Properties predicted by machine learning (not simulated directly).

Calculations on the R-3m KLaTe2(10-14)/I-42d AgAlS2(101) heterojunction with ML-r2SCAN+rVV10 with HSE06 band edges yield a valence band offset E_v(KLaTe2) − E_v(AgAlS2) of 0.8 eV. With ML-r2SCAN+rVV10 with HSE06 band edges, we obtain for the P4_2/mnm MnO2(110)/Fd-3m Ge(111) heterojunction a valence band offset E_v(MnO2) − E_v(Ge) of -1.4 eV. With ML-r2SCAN+rVV10 with HSE06 band edges, we obtain for the P31c Si3N4(10-10)/I-42d SiO2(110) heterojunction a valence band offset E_v(Si3N4) − E_v(SiO2) of 2.6 eV. With ML-r2SCAN+rVV10 with HSE06 band edges, we obtain for the F-43m ScNiBi(110)/P3_121 Te(10-10) heterojunction, lattice match 2 a valence band offset E_v(ScNiBi) − E_v(Te) of 0.2 eV. With ML-r2SCAN+rVV10 with HSE06 band edges, we obtain for the Pm-3m K3AuO(110)/R-3m Ge4As2Te7(0001) heterojunction a valence band offset E_v(K3AuO) − E_v(Ge4As2Te7) of -0.3 eV. Calculations on the P2_1/m HfSe3(10-1)/Fm-3m PbSe(110) heterojunction with ML-r2SCAN+rVV10 with HSE06 band edges yield a valence band offset E_v(HfSe3) − E_v(PbSe) of -0.1 eV. With ML-r2SCAN+rVV10 with HSE06 band edges, we obtain for the Cmce KO(110)/Fm-3m PbS(100) heterojunction, lattice match 2 a valence band offset E_v(KO) − E_v(PbS) of -1.0 eV. With ML-r2SCAN+rVV10 with HSE06 band edges, we obtain for the P4mm BaTiO3(100)/Immm Na2PtO2(001) heterojunction a valence band offset E_v(BaTiO3) − E_v(Na2PtO2) of -1.6 eV. With ML-r2SCAN+rVV10 with HSE06 band edges, we obtain for P2/c YTaO4(001) on P63/mmc MoSe2(0001) a valence band offset E_v(YTaO4) − E_v(MoSe2) of -3.1 eV. Calculations on the F-43m BeS(111)B/Pca2_1 ZrO2(110) heterojunction with ML-r2SCAN+rVV10 with HSE06 band edges yield a valence band offset E_v(BeS) − E_v(ZrO2) of 1.9 eV. With ML-r2SCAN+rVV10 with HSE06 band edges, we obtain for the F-43m ScPdSb(100)/Pm-3m SrTiO3(100) heterojunction a valence band offset E_v(ScPdSb) − E_v(SrTiO3) of 3.4 eV. With ML-r2SCAN+rVV10 with HSE06 band edges, we obtain for the Fm-3m MgS(100)/P3_221 SiO2(01-11) heterojunction a valence band offset E_v(MgS) − E_v(SiO2) of 2.4 eV. With ML-r2SCAN+rVV10 with HSE06 band edges, we obtain for the Fm-3m AgBr(100)/F-43m InSb(111)A heterojunction, lattice match 2 a valence band offset E_v(AgBr) − E_v(InSb) of -1.2 eV. Calculations on P-1 Bi4O7(010) on P213 RuSi(100) with ML-r2SCAN+rVV10 with HSE06 band edges yield a valence band offset E_v(Bi4O7) − E_v(RuSi) of -1.4 eV. With ML-r2SCAN+rVV10 with HSE06 band edges, we obtain for the R-3 CaPtF6(01-12)/F-43m InP(111)B heterojunction a valence band offset E_v(CaPtF6) − E_v(InP) of -3.4 eV. With ML-r2SCAN+rVV10 with HSE06 band edges, we obtain for the Pbam Bi2Al4O9(010)/Fm-3m Mg2Ge(111) heterojunction a valence band offset E_v(Bi2Al4O9) − E_v(Mg2Ge) of -3.4 eV.